Output of a DFT surrogate for materials that may not exist (not first-principles results):

Q: What does ML-HSE06 with spin–orbit coupling give for In0.375Ga0.625As0.9375Sb0.0625/In0.5Al0.5As0.375P0.625 on AlAs0.625P0.375(001) (remark: this method failed a lab check)?
A: The conduction-band offset (In0.5Al0.5As0.375P0.625 minus In0.375Ga0.625As0.9375Sb0.0625) is 0.4 eV.

Q: What does ML-HSE06 with spin–orbit coupling give for Al0.25Ga0.75N/In0.1875Al0.8125N on AlN(0001) (remark: this method failed a lab check)?
A: The conduction-band offset (In0.1875Al0.8125N minus Al0.25Ga0.75N) is -0.1 eV.

Task: estimate the ML-HSE06 with spin–orbit coupling result for GaAs0.25P0.75/Al0.375Ga0.625As on AlP(001) (remark: this method failed a lab check).
Answer: conduction-band offset (Al0.375Ga0.625As minus GaAs0.25P0.75) -0.1 eV

Q: What does ML-HSE06 with spin–orbit coupling give for the interface of Al0.375Ga0.625As0.3125P0.375Sb0.3125 with Ge, (001) orientation, at the in-plane lattice constant of GaAs (remark: this method failed a lab check)?
A: The conduction-band offset (Ge minus Al0.375Ga0.625As0.3125P0.375Sb0.3125) is -0.2 eV.

Task: estimate the ML-HSE06 with spin–orbit coupling result for the interface of Zn0.875Mg0.125Se0.6875Te0.3125 with In0.875Ga0.125P, (110) orientation, at the in-plane lattice constant of InP (remark: this method failed a lab check).
Answer: conduction-band offset (In0.875Ga0.125P minus Zn0.875Mg0.125Se0.6875Te0.3125) -0.4 eV

Q: What does ML-HSE06 with spin–orbit coupling give for In0.4375Ga0.5625As/InAs0.1875P0.8125 on Al0.3125Ga0.6875As(110) (remark: this method failed a lab check)?
A: The conduction-band offset (InAs0.1875P0.8125 minus In0.4375Ga0.5625As) is 0.1 eV.

Task: estimate the ML-HSE06 with spin–orbit coupling result for In0.9375Al0.0625As0.3125P0.6875/In0.5Al0.5As on In0.5625Al0.4375As(110) (remark: this method failed a lab check).
Answer: conduction-band offset (In0.5Al0.5As minus In0.9375Al0.0625As0.3125P0.6875) 0.2 eV

Task: estimate the ML-HSE06 with spin–orbit coupling result for the interface of In0.25Ga0.75Sb with In0.75Ga0.25Sb, (001) orientation, at the in-plane lattice constant of InSb (remark: this method failed a lab check).
Answer: conduction-band offset (In0.75Ga0.25Sb minus In0.25Ga0.75Sb) 0.0 eV

Task: estimate the ML-HSE06 with spin–orbit coupling result for the interface of InP0.4375Sb0.5625 with In0.875Ga0.125As0.875Sb0.125, (001) orientation, at the in-plane lattice constant of GaSb (remark: this method failed a lab check).
Answer: conduction-band offset (In0.875Ga0.125As0.875Sb0.125 minus InP0.4375Sb0.5625) -0.5 eV

Task: estimate the ML-HSE06 with spin–orbit coupling result for InAs0.75P0.25/AlAs0.5625P0.4375 on InP(001) (remark: this method failed a lab check).
Answer: conduction-band offset (AlAs0.5625P0.4375 minus InAs0.75P0.25) 0.5 eV

Task: estimate the ML-HSE06 with spin–orbit coupling result for the interface of AlAs with InP, (001) orientation, at the in-plane lattice constant of GaAs (remark: this method failed a lab check).
Answer: conduction-band offset (InP minus AlAs) -0.3 eV

Q: What does ML-HSE06 with spin–orbit coupling give for Al0.4375Ga0.5625As/GaAs0.9375P0.0625 on GaAs(001) (remark: this method failed a lab check)?
A: The conduction-band offset (GaAs0.9375P0.0625 minus Al0.4375Ga0.5625As) is -0.3 eV.